According to ML-r²SCAN, tetragonal ordered CoTe<sub>0.5</sub>Se<sub>0.5</sub> (P4<sub>2</sub>/mbc) has a ZPE of 29.1 meV/atom.
At the ML-r²SCAN level, trigonal Sr<sub>3</sub>Ga<sub>2</sub>Ge<sub>4</sub>O<sub>14</sub> (P321) shows a ZPE of 69.1 meV/atom.
At the ML-r2SCAN+U level, monoclinic ClFeSb<sub>2</sub>O<sub>7</sub> (C2) shows a ZPE of 68.8 meV/atom.
According to ML-r2SCAN+rVV10, tetragonal Tl<sub>2</sub>InGaTe<sub>4</sub> (I-4) has a ZPE of 16.7 meV/atom.